Task: estimate the ML-r2SCAN with HSE06's shift result for Si–Y–Ca–O–N glass (18.6 at.% Si, 17 at.% Y, 3.9 at.% Ca, 48.4 at.% O and 12.1 at.% N) (remark: a learned potential made the glass; this method failed a lab check).
Answer: predicted optical band gap (Tauc) 4.83 eV

Task: estimate the ML-r2SCAN meta-GGA result for monoclinic Ca₂YSbO₆ (space group P2₁/c, #14).
Answer: effective mass of a hole (m*h) 4.5 mₑ